# Predictions of a model fitted to DFT for materials that may not exist

NaSb0.5Ta0.5O3/SrHfO3, pseudomorphic on SrTiO3(001)
functional: an ML model of a dielectric-dependent hybrid with spin–orbit coupling
remark: this method failed a lab check
hole barrier from the first layer into the second: -0.27 eV